Machine-learning estimates, not calculations

Compound & System & Theory & Remark & Ε(+1/-1) referenced to the valence band edge [eV] \\
\hline
monoclinic HfO2 & Br replacing an O atom next to a Sr atom occupying a Hf site & estimated HSE06 & shallow levels aren't counted & 1.41 \\